Surrogate-model predictions

[ML-estimated r²SCAN+rVV10] Hf5Si3(10-10)/Cs(110) interface: W_sep = 0.85 J/m²
[ML-estimated r²SCAN+rVV10] Fe3Al(100)/InSe(0001) (P-6m2) interface (remark: this method failed a lab check: work of separation): W_sep = 1.7 J/m²
[ML-estimated r²SCAN+rVV10] HfN(100)/B(01-12) interface (remark: this method failed a lab check: work of separation): W_sep = 3.02 J/m²
[ML-estimated r²SCAN+rVV10] NbRu(101)/LaMg3(111) interface: W_sep = 2.91 J/m²
[ML-estimated r²SCAN+rVV10] Pm-3m TiIr3(111) on R-3m As(0001): W_sep = 2.38 J/m²
[ML-estimated r²SCAN+rVV10] In(101)/Nd2O2S(0001) interface (remark: this method failed a lab check: work of separation): W_sep = 0.61 J/m²
[ML-estimated r²SCAN+rVV10] Ti2GaC(0001)/Ti(10-10) interface: W_sep = 4.19 J/m²
[ML-estimated r²SCAN+rVV10] Au(111)/Cs(100) interface: W_sep = 1.22 J/m²
[ML-estimated r²SCAN+rVV10] Pm-3n W(100) on P21/m NbSe3(001): W_sep = 2.79 J/m²
[ML-estimated r²SCAN+rVV10] Fm-3m Ag(110) on Fm-3m K2Se(110) (remark: this method failed a lab check: work of separation): W_sep = 0.68 J/m²
[ML-estimated r²SCAN+rVV10] NdCd(110)/ScSb(100) interface: W_sep = 1.38 J/m²
[ML-estimated r²SCAN+rVV10] RbMnF3(100)/Ba2MgWO6(100) interface: W_sep = 2.07 J/m²
[ML-estimated r²SCAN+rVV10] C2/m TaSb2(001) on Fm-3m Al(111): W_sep = 2.58 J/m²
[ML-estimated r²SCAN+rVV10] Zr(0001) on Al-terminated Ti2AlC(0001) (remark: this method has passed no lab check, and failed one on pairs that react): W_sep = 3.38 J/m²
[ML-estimated r²SCAN+rVV10] Fm-3m TbTe(100) on Pmmn Cu3Sn(021): W_sep = 1.22 J/m²
[ML-estimated r²SCAN+rVV10] Pm-3m Cu3Au(100) on Fm-3m LuS(100): W_sep = 2.16 J/m²